Compound; Symmetry; Case; Method; Result
cubic antiperovskite Ca3SiO; -; (110) slab; ML-r2SCAN; ionization potential 1.7 eV
RaReF6; R-3m; -; ML-HSE06; predicted E_gap 4.2 eV